{"formula": "BeGa2N2", "sg": "Cm", "xc": "ML-DFT (r2SCAN)", "formation enthalpy [eV/atom]": -0.62}
{"formula": "PrMg2V12TePd19", "sg": "R-3m", "xc": "ML-DFT (r2SCAN)", "plasma frequency [eV]": 1.85}
{"formula": "RbTl2Ga4HO8", "sg": "P1", "xc": "ML-r2SCAN+rVV10", "predicted band gap Eg [eV]": 3.17}
{"formula": "amorphous silicon aluminum oxynitride (Si0.56Al0.44O0.946N0.556)", "xc": "ML-DFT (r2SCAN)", "remark": "a learned potential made the glass", "energy of formation per atom [eV/atom]": -2.23}
{"formula": "K2HfSeS2", "sg": "Cmcm", "xc": "ML-r2SCAN+rVV10", "G-modulus [GPa]": 15.3}
{"formula": "RuSb on top of InAlAs2(001)", "xc": "ML-r2SCAN with HSE06 band edges", "remark": "this method failed a lab check", "Schottky barrier height for electrons [eV]": 0.64}
{"formula": "ThFe2Ge2", "sg": "I4/mmm", "xc": "ML-DFT (r2SCAN)", "plasma frequency [eV]": 2.43}
{"formula": "Ca3Zn5Pd11Rh", "sg": "Pmmm", "xc": "ML-DFT (r2SCAN)", "G-modulus [GPa]": 43.3}
{"formula": "Rh3Pt7Al2", "sg": "R-3m", "xc": "ML-DFT (r2SCAN)", "predicted band gap Eg [eV]": 0.00}
{"formula": "TiIr3 on top of β-Ga2O3(-201)", "xc": "ML-r2SCAN with HSE06 band edges", "remark": "this method failed a lab check", "Schottky barrier height for electrons [eV]": 0.20}
{"formula": "Si1−xGex (x = 0.96875)/Ge grown on Si0.5Ge0.5(001)", "xc": "ML-HSE06 with spin–orbit coupling", "remark": "this method failed a lab check", "band offset VBM(Si0.03125Ge0.96875) − VBM(Ge) [eV]": -0.04}
{"formula": "Ca2PaN3", "sg": "C2/m", "case": "(10-1) surface", "xc": "ML-DFT (r2SCAN)", "valence band maximum below the vacuum level [eV]": 3.27}
{"formula": "amorphous SiO2/HfO2 with an oxide layer of 75% Nb and 25% Gd", "xc": "ML-DFT (r2SCAN)", "remark": "a learned potential made the glass; this method failed a lab check; the HfO2 is largely crystalline", "gate threshold voltage shift [V]": -0.186}
{"formula": "Sc4Ir9B2", "sg": "P-3m1", "case": "(0001) surface", "xc": "ML-r2SCAN+rVV10", "work function Φ [eV]": 4.77}
{"formula": "CsSn2Br5", "sg": "I4/mcm", "case": "Cs and Sn on each other's sites, charge: 0", "xc": "ML-r2SCAN+rVV10", "energy cost of swapping two nearby atoms [eV]": 0.60}
{"formula": "HgxMg1−xS (x = 0.3125)/In0.125Al0.0625Ga0.8125As grown on GaAs(001)", "xc": "ML-HSE06 with spin–orbit coupling", "remark": "this method failed a lab check", "band offset CBM(In0.125Al0.0625Ga0.8125As) − CBM(Hg0.3125Mg0.6875S) [eV]": 0.24}